Compound & Method & Schottky barrier Φ$_n$ [eV] \\
\hline
Co(0001) on Ti-ended CaTiO3(010) (orthorhombic perovskite structure) & ML-r²SCAN+rVV10 with HSE06 band edges & 0.51 \\
film of TiAl (101) on baddeleyite-type HfO$_2$ ($\bar{1}$11) & ML-r²SCAN+rVV10 with HSE06 band edges & 1.56 \\
film of CuAu (101) on YTaO$_4$ (010) & ML-r²SCAN+rVV10 with HSE06 band edges & 1.46 \\
film of Ag (111) on quartz-type GeO$_2$ (0001) & ML-r²SCAN+rVV10 with HSE06 band edges & 0.30 \\
film of W (110) on BaF$_2$ (111) & ML-r²SCAN+rVV10 with HSE06 band edges & 2.89 \\
film of Be (0001) on BaO (001) & ML-r²SCAN+rVV10 with HSE06 band edges & 2.51 \\
film of Fe (110) on MgSiN$_2$ (010) & ML-r²SCAN+rVV10 with HSE06 band edges & 2.69 \\
film of Ir (111) on CaMoO$_4$ (112) & ML-r²SCAN+rVV10 with HSE06 band edges & 1.18 \\
Cu3Au(111) on TiO2(101) (rutile structure) & ML-r²SCAN+rVV10 with HSE06 band edges & 0.44 \\
Pd(001) on CdF2(111) (fluorite structure) & ML-r²SCAN+rVV10 with HSE06 band edges & 0.91 \\
Ir(111) on KTaO3(110) (cubic perovskite structure) & ML-r²SCAN+rVV10 with HSE06 band edges & 0.14 \\
film of Al$_3$Sc (111) on B$_2$O$_3$ (01$\bar{1}$1) & ML-r²SCAN+rVV10 with HSE06 band edges & 2.92 \\
film of Zr (0001) on ThO$_2$ (111) & ML-r²SCAN+rVV10 with HSE06 band edges & 1.49 \\
film of Sn (100) on polar orthorhombic hafnia-type ZrO$_2$ (210) & ML-r²SCAN+rVV10 with HSE06 band edges & 1.83 \\
Ag(111) on BN(0001) (layered boron nitride structure) & ML-r²SCAN+rVV10 with HSE06 band edges & 2.97 \\
film of Re (0001) on NaTaO$_3$ (120) & ML-r²SCAN+rVV10 with HSE06 band edges & 0.34 \\